Estimates, from a fitted model

Columns: ML-estimated high-frequency relative permittivity; ML-estimated thermal conductivity [W/(m K)]; ML-estimated bulk modulus [gigapascals]; ML-estimated average atomic volume [Å³]; ML-estimated Debye temperature [K]
SrS4O13 (C2/c, #15) | 2.50 1.41 25.2 13.70 297
indium bismuth selenide In0.75Bi1.25Se3 | 15.1 0.66 41.1 27.4 172
Cr2Fe0.96Cu0.04S4 (Fd-3m) | 11.5 2.72 86 17.83 377
lanthanum niobium iron oxide LaNb2Fe3O11 | 5.6 2.80 172 11.81 484
As4Sn3 | 21.6 12.5 48.1 24.5 237
Eu2InPBr4 | 4.51 1.01 25.0 31.3 161
ScO(NO3) | 3.16 4.56 75 11.47 440
Cs4SiSe10Ru3 | 5.6 0.65 17.6 31.1 136
europium indium oxide EuInO3 | 4.43 6.7 167 13.53 405
Pr2Te2.08Se0.92 | 10.2 1.13 55 31.1 208
magnesium tantalum nickel oxide MgTa2NiO7 | 4.38 3.02 179 11.01 475
rhodium bromide RhBr3 | 6.1 1.96 23.5 25.5 164
Ti0.99Sb0.01O2 | 6.2 7.2 210 10.70 756
potassium titanium bromide K2TiBr6 | 3.79 0.61 14.8 31.2 146
Rb2Si4O9 | 2.54 2.72 85 13.20 540
thallium lanthanum selenide TlLaSe2 | 7.4 1.07 35.7 31.3 171